Estimates, from a fitted model

Columns: ML-estimated highest phonon frequency [cm⁻¹]; ML-estimated Debye temperature [kelvin]
CaAlGeH is 1210, 390
B0.98Ga0.02 is 1181, 1300
Ge3O4 is 778, 370
Cd2Ti2S7 is 404, 280
Cs2.55Rb0.45NdBr6 is 174, 120
KAg(CGa)2 is 1085, 280
RbSb3O8 is 893, 380
CaIr0.4Pt0.6O3 is 674, 380
ZnCo2P8 is 500, 610
BeAlSiF is 603, 570
Rb2NaLuF6 is 481, 290
Na4PbO3 is 466, 290
NiPbCl6 is 346, 180
Er2Mn4O12Sr is 707, 530
NiBr2O6 is 911, 290
C2PtS2 is 1533, 210